At the ML-r²SCAN+U+rVV10 shifted to the HSE06 gap level, Am2VCl6 (P21/c) shows an optical anisotropy Δn (589 nm) of 0.117.